Learned estimates of DFT results for known or invented materials (not simulated directly)

With ML-r²SCAN, we obtain for the (100) face of gallium iron bismuth arsenide (GaFe6BiAs2) (P42/mnm) an E_vac − EF of 4.42 eV.